Calculated results with some random noise added

{"formula": "α-quartz SiO2", "case": "substitutional C on the O site as a nearest neighbour of a single B atom replacing Si", "xc": "approximate HSE06", "binding energy (positive if they attract) (B_Si(0) + C_O(0) → B_Si–C_O(0)) [eV]": 3.62}
{"formula": "wurtzite AlN", "sg": "P63mc", "case": "S in place of one N atom next to a vacant N site", "xc": "approximate HSE06", "remark": "S_N–v_N(+4) may not be converged", "fixed-charge binding energy for S_N(+1) + v_N(+3) → S_N–v_N(+4) [eV]": -1.23}
{"formula": "monoclinic HfO2", "case": "Al_Hf-Cu_i complex", "xc": "approximate HSE06", "transition level above valence band (0/-2) [eV]": 5.95}
{"formula": "4H-SiC", "case": "nearest-neighbor pair of an O_i interstitial and an O interstitial", "xc": "approximate HSE06", "neutral complex dissociation energy [eV]": 1.07}
{"formula": "β-Ga2O3", "case": "Ca on Ga's site next to F on O's site", "xc": "approximate HSE06", "binding energy in the neutral charge state [eV]": 4.34}
{"formula": "corundum (Al2O3)", "case": "C_O-V_O complex", "xc": "approximate HSE06", "remark": "C_O–v_O(+4) may not be converged", "energy of the +4/+2 transition above the valence band top [eV]": 1.77}
{"formula": "C", "sg": "Fd-3m", "case": "B-on-C substitution and the O_C substitutional defect side by side", "xc": "approximate HSE06", "+1/0 level relative to the VBM [eV]": 0.86}
{"formula": "crystalline InGaZnO4, with Ga and Zn ordered in rows", "case": "O atom at an interstitial site beside Mg substituting for Zn", "xc": "approximate HSE06", "transition level above valence band (+2/+1) [eV]": 0.23}
{"formula": "GaAs", "sg": "F-43m", "case": "Se migration by the vacancy mechanism, zinc-blende, on As's site, paired with a vacancy of As, charge -2", "xc": "approximate HSE06", "long-range migration barrier (in all three dimensions) [eV]": 2.74}
{"formula": "zinc-blende GaP", "sg": "F-43m", "case": "first-neighbour pair formed by Cd on the Ga sublattice and a single Mg atom replacing Ga", "xc": "approximate HSE06", "transition level above valence band (-1/-2) [eV]": -0.1}
{"formula": "zinc-blende SiGe", "case": "first-neighbour pair formed by As on the Si sublattice and As substituting for Si, an ordered alloy", "xc": "approximate HSE06", "remark": "As_Si–As_Si(+2) can rearrange into a lower defect; As_Si–As_Si can rearrange into a lower defect", "binding energy (Fermi level at the valence band's top) [eV]": -0.09}
{"formula": "HfZrO4", "sg": "Pc", "case": "carbon on the oxygen site next to strontium substituting for hafnium, an ordered alloy", "xc": "approximate HSE06", "binding energy with pair and constituents neutral [eV]": 4.87}